| crystal | functional | remark | ε(0) |
|---|---|---|---|
| melt-quenched amorphous Na$_{12}$As$_{10}$P$_{13}$Se$_{65}$ (at.%) | ML-DFT (r2SCAN) | a learned potential made the glass | 11.3 |
| amorphous Al81Ni19 oxide | ML-DFT (r2SCAN) | a learned potential made the glass | 9.2 |
| melt-quenched amorphous Zr$_{0.61}$Ta$_{0.29}$Ba$_{0.1}$O$_{1.838}$N$_{0.138}$ | ML-DFT (r2SCAN) | a learned potential made the glass | 21.6 |
| amorphous Hf72Al28 oxynitride with 48% N | ML-DFT (r2SCAN) | a learned potential made the glass | 20.7 |
| melt-quenched amorphous (ZrO$_2$)$_{0.675}$(Ta$_2$O$_5$)$_{0.325}$ | ML-DFT (r2SCAN) | a learned potential made the glass | 21.3 |
| melt-quenched amorphous Ge$_{13}$Sb$_6$Se$_{81}$ (at.%) | ML-DFT (r2SCAN) | a learned potential made the glass | 9.7 |
| melt-quenched amorphous (Bi$_2$O$_3$)$_{0.472}$(TiO$_2$)$_{0.374}$(In$_2$O$_3$)$_{0.154}$ | ML-DFT (r2SCAN) | a learned potential made the glass | 25.6 |
| amorphous Sn44Ba40Zr16 oxide | ML-DFT (r2SCAN) | a learned potential made the glass | 14.8 |
| melt-quenched amorphous (In$_2$O$_3$)$_{0.449}$(GeO$_2$)$_{0.29}$(SnO$_2$)$_{0.188}$(SiO$_2$)$_{0.072}$ | ML-DFT (r2SCAN) | a learned potential made the glass | 13.8 |
| melt-quenched amorphous Si$_{0.74}$Y$_{0.15}$Sr$_{0.11}$O$_{0.743}$N$_{0.714}$ | ML-DFT (r2SCAN) | a learned potential made the glass | 9.7 |
| melt-quenched amorphous Sc$_{0.52}$In$_{0.48}$O$_{0.814}$N$_{0.458}$ | ML-DFT (r2SCAN) | a learned potential made the glass | 21.7 |
| amorphous In$_{0.56}$Zn$_{0.25}$Y$_{0.19}$O$_{1.38}$ | ML-DFT (r2SCAN) | a learned potential made the glass | 16.1 |
| melt-quenched amorphous Ge$_{36}$P$_9$Te$_{38}$Se$_{17}$ (at.%) | ML-DFT (r2SCAN) | a learned potential made the glass | 21.7 |
| melt-quenched amorphous (SnO$_2$)$_{0.821}$(In$_2$O$_3$)$_{0.053}$(ZnO)$_{0.063}$(ZrO$_2$)$_{0.063}$ | ML-DFT (r2SCAN) | a learned potential made the glass | 15.2 |
| melt-quenched amorphous Ba$_{0.59}$Y$_{0.41}$O$_{0.59}$N$_{0.41}$ | ML-DFT (r2SCAN) | a learned potential made the glass | 19.9 |
| melt-quenched amorphous W$_{10}$B$_9$C$_{53}$H$_{28}$ (at.%, ρ = 2.918 g/cm³) | ML-DFT (r2SCAN) | a learned potential made the glass | 10.4 |